Machine-learning estimates, not calculations

{"compound": "HfO2", "space_group": "Pca21", "system": "Y on Hf's site next to interstitial N", "method": "ML-estimated HSE06", "binding energy of the complex for (Y(Hf)–N(i))^{2-} formed from Y(Hf)^{-} + N(i)^{-} (positive if bound) [eV]": 0}
{"compound": "cubic gallium(III) phosphide", "system": "(Si(Ga) + Zr(Ga)) complex", "method": "ML-predicted HSE06", "binding energy of the complex for (Si(Ga)–Zr(Ga))^{0} formed from Si(Ga)^{+} + Zr(Ga)^{-} (positive if bound) [eV]": 0.48}